{"formula": "Sr4AlIrO8", "sg": "P21/c", "xc": "ML-r2SCAN meta-GGA", "450 nm reflectance [%]": 12}
{"formula": "hexagonal LaZr3Ti4Si5Pt", "sg": "P-6", "xc": "ML-r2SCAN meta-GGA", "450 nm reflectance [%]": 47}
{"formula": "Ca3Al2Si4", "sg": "P-3m1", "xc": "ML-r2SCAN meta-GGA", "450 nm reflectance [%]": 48}
{"formula": "tetragonal TiNi2Rh", "sg": "P4/mmm", "xc": "ML-r2SCAN meta-GGA", "450 nm reflectance [%]": 68}
{"formula": "monoclinic Gd2ZrPd8", "sg": "C2/m", "xc": "ML-r2SCAN meta-GGA", "450 nm reflectance [%]": 51}
{"formula": "YAgSn", "sg": "Cmce", "xc": "ML-r2SCAN meta-GGA", "450 nm reflectance [%]": 49}
{"formula": "tetragonal ordered Ca0.5Sr0.5Ni2Ge2", "sg": "P4/mmm", "xc": "ML-r2SCAN meta-GGA", "450 nm reflectance [%]": 40}
{"formula": "tetragonal Fe3AuZn8", "sg": "I4/mmm", "xc": "ML-r2SCAN meta-GGA", "450 nm reflectance [%]": 55}
{"formula": "orthorhombic ordered Ti0.25Hf0.75Ir", "sg": "Pmmm", "xc": "ML-r2SCAN meta-GGA", "450 nm reflectance [%]": 47}
{"formula": "rhombohedral Sc2Zn15Pd2", "sg": "R-3m", "xc": "ML-r2SCAN meta-GGA", "450 nm reflectance [%]": 54}
{"formula": "rhombohedral LuV14PSe17", "sg": "R-3m", "xc": "ML-r2SCAN meta-GGA", "450 nm reflectance [%]": 34}
{"formula": "orthorhombic CoRhPd", "sg": "Cmcm", "xc": "ML-r2SCAN meta-GGA", "450 nm reflectance [%]": 67}
{"formula": "TiZrCo2", "sg": "Pmmm", "xc": "ML-r2SCAN meta-GGA", "450 nm reflectance [%]": 52}
{"formula": "orthorhombic Sr2Au5Zn5", "sg": "Pmmm", "xc": "ML-r2SCAN meta-GGA", "450 nm reflectance [%]": 62}
{"formula": "Ti2MgZr2", "sg": "P-3m1", "xc": "ML-r2SCAN meta-GGA", "450 nm reflectance [%]": 57}
{"formula": "ZrTiMoPd", "sg": "F-43m", "xc": "ML-r2SCAN meta-GGA", "450 nm reflectance [%]": 57}
{"formula": "monoclinic Ca2Ru2Ge2Co", "sg": "C2/m", "xc": "ML-r2SCAN meta-GGA", "450 nm reflectance [%]": 46}
{"formula": "orthorhombic Mn15O16", "sg": "Pmm2", "xc": "ML-r2SCAN+U", "450 nm reflectance [%]": 18}
{"formula": "ScZrTe4", "sg": "P2/m", "xc": "ML-r2SCAN meta-GGA", "450 nm reflectance [%]": 29}
{"formula": "rhombohedral Sc4Pt2RhAg", "sg": "R-3m", "xc": "ML-r2SCAN meta-GGA", "450 nm reflectance [%]": 26}
{"formula": "CrBCd2", "sg": "F-43m", "xc": "ML-r2SCAN meta-GGA", "450 nm reflectance [%]": 51}
{"formula": "SrLaY2CoIrRu", "sg": "Pmm2", "xc": "ML-r2SCAN meta-GGA", "450 nm reflectance [%]": 50}
{"formula": "orthorhombic BaPd", "sg": "Pnma", "xc": "ML-r2SCAN meta-GGA", "450 nm reflectance [%]": 42}
{"formula": "monoclinic Zr2RhIn3", "sg": "Cm", "xc": "ML-r2SCAN meta-GGA", "450 nm reflectance [%]": 48}
{"formula": "tetragonal Zn2PdAu3Sn4", "sg": "P-4m2", "xc": "ML-r2SCAN meta-GGA", "450 nm reflectance [%]": 67}
{"formula": "rhombohedral Sn2YCu2Al7", "sg": "R-3m", "xc": "ML-r2SCAN meta-GGA", "450 nm reflectance [%]": 71}
{"formula": "cubic YbCu4Ag", "sg": "F-43m", "xc": "ML-r2SCAN meta-GGA", "450 nm reflectance [%]": 57}
{"formula": "cubic Pd2CuGa", "sg": "Fm-3m", "xc": "ML-r2SCAN meta-GGA", "450 nm reflectance [%]": 47}
{"formula": "orthorhombic Sc3Sn2Ga2", "sg": "Immm", "xc": "ML-r2SCAN meta-GGA", "450 nm reflectance [%]": 48}
{"formula": "tetragonal CuAl2Sc", "sg": "P4mm", "xc": "ML-r2SCAN meta-GGA", "450 nm reflectance [%]": 58}
{"formula": "orthorhombic K2MnAs2", "sg": "Ibam", "xc": "ML-r2SCAN meta-GGA", "450 nm reflectance [%]": 27}
{"formula": "TaFePd2", "sg": "Pmmm", "xc": "ML-r2SCAN meta-GGA", "450 nm reflectance [%]": 56}